Estimates only: a machine-learned model predicted what each named method would give, and no value below is a calculation or measurement. Some random noise has been added.

Property: binding energy (neutral pair relative to its separate neutral parts, positive if bound); system: Sn substituting for Ge in the first coordination shell of the S-on-O substitution in rutile GeO2; ML-predicted HSE06 value: about 0.0 eV.
Note on SiGe, ordered as zinc blende (the real alloy is random) with interstitial Mn sitting right next to a single Br atom replacing Si: complex binding energy (sum of the two neutral formation energies minus that of the neutral pair) with ML-predicted HSE06 is about 1.5 eV.
Based on ML-predicted HSE06, the binding energy for Au on a host lattice site as a nearest neighbour of the Au-on-Ge substitution in germanium (remark: all defects neutral) is estimated at about 0.7 eV.
In this work, the complex binding energy (sum of the two neutral formation energies minus that of the neutral pair) for substitutional Sr with substitutional Mg as its nearest neighbour in silicon at the ML-predicted HSE06 level is 2.63 eV.
